* potassium iron hydride K2FeH6 in Fm-3m, #225: ML-DFT (r2SCAN) hole effective mass mp* 24.5 m0
* gold chromium selenide AuCrSe4 in P2/m, #10: ML-DFT (r2SCAN) hole effective mass mp* 0.59 m0
* Cs3AcSb2O6 in P-3m1, #164: ML-DFT (r2SCAN) hole effective mass mp* 1.52 m0
* Tm3AsS6 in Fmmm, #69: ML-DFT (r2SCAN) hole effective mass mp* 0.89 m0
* Pb2HfO4 in P42/mbc: ML-DFT (r2SCAN) hole effective mass mp* 1.65 m0
* Cs2PdBr3F in P2_1/c, #14: ML-r2SCAN+rVV10 hole effective mass mp* 8.3 m0
* Zn2SnSiN4 in I-4, #82: ML-DFT (r2SCAN) hole effective mass mp* 1.20 m0
* At2SnF4 in C2/m: ML-DFT (r2SCAN) hole effective mass mp* 0.94 m0